C4H6O3 [P21/c]; ML-r2SCAN and r2SCAN+rVV10; ε(0): 3.66
Fe(110) on MoN-ended MoN(11−20) (δ-MoN structure); ML-r2SCAN+rVV10 (remark: this method failed a lab check); ideal work of separation: 4.00 J m⁻²
Rb2TlGaGe4 [Cc]; ML-r2SCAN; incompressibility: 38.7 GPa
Lu2NiO5 [Pbam]; ML-r2SCAN+U; conduction-band effective mass: 1.62 m_e
La8Au3Sr [I41/amd]; ML-r2SCAN+rVV10; ΔHf: -0.43 eV/atom
GeSe(100)/LaOF(001) heterojunction, fit 2; ML-r2SCAN+rVV10 with HSE06 band edges; valence band step from the substrate to the film: 2.39 eV
Cr(110) on Mo-ended Mo2B(001) (CuAl2 structure); ML-r2SCAN+rVV10 (remark: this method failed a lab check); ideal work of separation: 4.88 J m⁻²
CoPd2Pt5(001) [Fmmm]; ML-r2SCAN; surface energy σ: 1.88 J m⁻²
In0.42Ge0.49S0.09 glass; ML-r2SCAN with HSE06's shift (remark: a learned potential made the glass; this method failed a lab check); predicted optical band gap (Tauc): 0.27 eV
BaGe0.5Ti0.5O3/Ba0.5Sr0.5Sn0.25Ti0.75O3 heterostructure, coherently strained to (001)-oriented NdGaO3; an ML model of a dielectric-dependent hybrid+SOC (remark: this method failed a lab check); conduction band step from the first layer to the second layer: -0.95 eV
Al0.125In0.875P/In0.4375Al0.5625As0.4375P0.5625 heterostructure, coherently strained to (001)-oriented InAs; ML-HSE06+SOC (remark: this method failed a lab check); conduction band step from the first layer to the second layer: 0.24 eV
GaB3O6 [Pca21]; ML-HSE06; ΔHf: -2.29 eV/atom